Q: What does ML-DD-RSH-CAM give for Si_{Al} in orthorhombic AlSr3Sb3 [Cmce] (remark: further charges may be stable)?
A: The (0/1+) CTL above the VBM is 1.0 eV.

Q: What does ML-HSE06 give for a vanadium antisite on the Sr site in monoclinic VSrInO5 [P21/c] (remark: further charges may be stable)?
A: The (0/1+) CTL above the VBM is 3.1 eV.

Q: What does ML-r²SCAN with HSE06 band edges give for P_{N} in orthorhombic Ga6BaN8 [Imm2] (remark: further charges may be stable)?
A: The (0/1+) CTL above the VBM is 0.8 eV.

Task: estimate the ML-HSE06 result for F_{O} in orthorhombic SnGe3O8 [Immm] (remark: further charges may be stable).
Answer: (0/1+) CTL above the VBM 3.3 eV

Task: estimate the ML-r²SCAN+rVV10 with HSE06 band edges result for Ge_{i} in orthorhombic Ge3Te2Se4 [Cmce] (remark: further charges may be stable).
Answer: (0/1+) CTL above the VBM 0.9 eV

Q: What does ML-HSE06 give for V_{B} in triclinic BaSnB2O6 [P1] (remark: further charges may be stable)?
A: The (0/1+) CTL above the VBM is 2.2 eV.

Q: What does ML-HSE06 give for Li on Sr's site in Sr2CuGaO3S [P4/nmm] (remark: further charges may be stable)?
A: The (0/1+) CTL above the VBM is 0.0 eV.

Q: What does ML-HSE06 give for Ge on Ba's site in Ba2PtHfO6 [Fm-3m] (remark: further charges may be stable)?
A: The (0/1+) CTL above the VBM is 1.1 eV.

Q: What does ML-HSE06 give for Ni_{Hf} in orthorhombic Hf2Ba2Ge3O12 [P212121] (remark: further charges may be stable)?
A: The (0/1+) CTL above the VBM is 0.6 eV.

Task: estimate the ML-r²SCAN with HSE06 band edges result for Cl on O's site in Sr4O(SeO3)Se2 [Pm] (remark: further charges may be stable).
Answer: (0/1+) CTL above the VBM 1.6 eV

Task: estimate the ML-r²SCAN+rVV10 with HSE06 band edges result for Zn_{Cu} in monoclinic GaCuTeSe [Cc] (remark: further charges may be stable).
Answer: (0/1+) CTL above the VBM 1.3 eV

Task: estimate the ML-r²SCAN with HSE06 band edges result for Eu_{Mg} in hexagonal Ta2Mg4O9 [P63/m] (remark: further charges may be stable).
Answer: (0/1+) CTL above the VBM 3.7 eV

Task: estimate the ML-HSE06 result for interstitial Te in CdBeTe2 [I-42d] (remark: further charges may be stable).
Answer: (0/1+) CTL above the VBM 0.4 eV

Q: What does ML-r²SCAN+rVV10 with HSE06 band edges give for interstitial Li in PdSeO3 [P21/m] (remark: further charges may be stable)?
A: The (0/1+) CTL above the VBM is 2.1 eV.

Task: estimate the ML-r²SCAN with HSE06 band edges result for N_{H} in hexagonal H16C20SN4O [P-6] (remark: further charges may be stable).
Answer: (0/1+) CTL above the VBM 0.3 eV

Task: estimate the ML-HSE06 result for interstitial H in Cu3NbTe4 [P-43m] (remark: further charges may be stable).
Answer: (0/1+) CTL above the VBM 0.6 eV

Q: What does ML-r²SCAN with HSE06 band edges give for As_{i} in monoclinic YAsO4 [P21/c] (remark: further charges may be stable)?
A: The (0/1+) CTL above the VBM is 4.2 eV.

Task: estimate the ML-HSE06 result for P_{Si} in CdSiP2 chalcopyrite (remark: further charges may be stable).
Answer: (0/1+) CTL above the VBM 1.8 eV

Q: What does ML-r²SCAN with HSE06 band edges give for F on Se's site in ZnSe [F-43m] (remark: further charges may be stable)?
A: The (0/1+) CTL above the VBM is 2.1 eV.

Q: What does ML-r²SCAN with HSE06 band edges give for N_{i} in triclinic NbNOF6 [P-1] (remark: further charges may be stable)?
A: The (0/1+) CTL above the VBM is 2.9 eV.

Q: What does ML-r²SCAN with HSE06 band edges give for O_{F} in alpha-PbO2-type MgF2 (remark: further charges may be stable)?
A: The (0/1+) CTL above the VBM is 1.7 eV.

Q: What does ML-HSE06 give for Cl_{O} in cubic Ti2HfO7 [Pa-3] (remark: further charges may be stable)?
A: The (0/1+) CTL above the VBM is 3.1 eV.

Q: What does ML-HSE06 give for La_{Ba} in hexagonal BaO [P63/mmc] (remark: further charges may be stable)?
A: The (0/1+) CTL above the VBM is 3.8 eV.

Q: What does ML-r²SCAN with HSE06 band edges give for S_{Ag} in monoclinic Cr5AgS8 [P2/c] (remark: further charges may be stable)?
A: The (0/1+) CTL above the VBM is 0.6 eV.